Estimates from a network trained on simulations for materials that may not exist:

crystal & space group & functional & predicted VBM–CBM gap [eV] \\
\hline
trigonal ZnCo2F6 & P-31m & ML-GW (G0W0@r²SCAN) & 4.98 \\
LiAlO2 & R-3m & ML-HSE06 hybrid DFT & 8.54 \\